Estimated by a model fitted to DFT

Compound  Symmetry  Case  Theory  Result
rhombohedral perovskite LaAlO₃  -  germanium–manganese defect pair (Ge_Al–Mn_La)  ML-HSE  association energy (energy cost of separating the pair) for EF at the VBM -0.21 eV
diamond cubic Si  Fd3̄m  zinc–manganese defect pair (Zn_Si–Mnᵢ)  ML-HSE  association energy (energy cost of separating the pair) for neutral defects 2.65 eV
3C-SiC  F4̄3m  boron–fluorine defect pair (B_Si–Fᵢ)  ML-HSE  association energy (energy cost of separating the pair) for EF at the CBM -0.52 eV
zinc-blende GaAs  F-43m  Ga on As's site next to interstitial Co  ML-estimated HSE  association energy (energy cost of separating the pair) for (Ga_As-Coᵢ)′ formed from Ga_As′′ + Coᵢ• 1.02 eV
CuAu-I ordered In₀.₅Ga₀.₅As  -  vacancy–lithium defect pair (V_Ga–Liᵢ), ordered mixed crystal  ML-HSE  association energy (energy cost of separating the pair) for (V_Ga-Liᵢ)′′ formed from V_Ga′′′ + Liᵢ• 1.5 eV
alpha-quartz SiO₂  -  bromine–tin defect pair (Br_O–Sn_Si)  estimated HSE  association energy (energy cost of separating the pair) for EF at the CBM 0.25 eV
monoclinic ZrO₂  P2₁/c  potassium–vacancy defect pair (K_Zr–V_Zr)  surrogate HSE  association energy (energy cost of separating the pair) for neutral defects 1.36 eV
HfZrO4  Pc  C on O's site next to Sr on Zr's site, an ordered alloy  estimated HSE  association energy (energy cost of separating the pair) for (C_O-Sr_Zr)•••• formed from C_O•••••• + Sr_Zr′′ 2.8 eV
zinc-blende GaP  F-43m  Hf on Ga's site next to Te on P's site  ML-predicted HSE  association energy (energy cost of separating the pair) for EF at midgap -0.44 eV
w-AlN  -  silver–phosphorus defect pair (Ag_Al–P_N)  estimated HSE  association energy (energy cost of separating the pair) for (Ag_Al-P_N)••• formed from Ag_Al• + P_N•• 3.7 eV
HfO2  Pca21  interstitial H next to interstitial vanadium (V, which isn't a vacancy)  surrogate HSE  association energy (energy cost of separating the pair) for (Hᵢ-vanadiumᵢ)•••• formed from Hᵢ• + vanadiumᵢ••• -0.34 eV
β-Si3N4  P63/m  As on Si's site next to C on Si's site  ML-HSE  association energy (energy cost of separating the pair) for (As_Si-C_Si)• formed from As_Si• + C_Si× 0.34 eV